None of the values below was calculated or measured; each is a machine-learned estimate of what the named method would yield. Some random noise has been added.

Entry for Co(0001)/baddeleyite-type HfO2(111) with Cl impurities at 1.2e15 cm⁻² between film and substrate (remark: not checked against measurements): estimated r2SCAN relaxed separation work (lower of the values for leaving the impurity on the film or on the substrate) = about 0.5 J/m2.
The estimated r2SCAN+rVV10 functional places the relaxed adhesion energy (work per area to split the interface, minimized over which surface keeps the impurity) for the Au(111)/RhSi(001) (FeSi structure) boundary decorated with 6.4 atoms/nm² of F (remark: this method has passed no lab check, and failed one on pairs that react) at about 0.4 J/m².
Method: estimated r2SCAN+rVV10; property: relaxed separation work; structure: Ag(001)/C40-type TaSi2(11-21) with H at 9.6 atoms per nm² between film and substrate (remark: this method has passed no lab check, and failed one on pairs that react); value: 1.3 J/m².
Estimated r2SCAN+rVV10 | Mo(110) on HfO2(100) (polar orthorhombic hafnia structure) with a sheet density of 5.3e14 F atoms per cm² trapped beneath the film (remark: this method failed a lab check: a work of adhesion's change between two substrates) | relaxed separation work | 2.3 J/m2
For the Ni(001)/baddeleyite-type HfO2(-111) stack with 0.36 ML of H between the layers (remark: not checked against measurements), estimated r2SCAN gives the relaxed work of separation (cost per unit area of detaching the film, with the impurity on the more favourable face) as 0.9 J/m2.
The estimated r2SCAN number for the work of separation after relaxation of AgMg(110) deposited over 8.6 P atoms per square nanometre on rhombohedral MoB2-type MoB2(10-14) (remark: not checked against measurements) is 1.2 J/m².
The estimated r2SCAN+rVV10 result for the relaxed work of separation (cost per unit area of detaching the film, with the impurity on the more favourable face) of rhenium trioxide-type ReO3(110) coated with Ir(001), with an amount of F equivalent to 0.88 ML at the boundary (remark: this method has passed no lab check, and failed one on pairs that react) is 1.1 J/m².
In estimated r2SCAN+rVV10, the relaxed work of separation (impurity left on the energetically preferred surface) associated with a film of Pt(001) on fluorite-type SrF2(111) with H at an areal density of 4.3 nm^-2 at the interface (remark: this method failed a lab check: a work of adhesion's change between two substrates) is 0.5 J/m2.
Next is Cr(110) deposited over 11.5 F atoms per square nanometre on baddeleyite-type HfO2(-111) (remark: not checked against measurements), where estimated r2SCAN puts the work of adhesion (energy per area to part the interface into relaxed surfaces, leaving the impurity where the energy is lower) at 0.5 J/m2.
For the Cr(110)/ZrN(110) (rock salt structure) boundary decorated with a sheet density of 1.1e15 H atoms per cm² (remark: this method has passed no lab check, and failed one on pairs that react), estimated r2SCAN+rVV10 gives the work of separation after relaxation as 2.5 J/m².
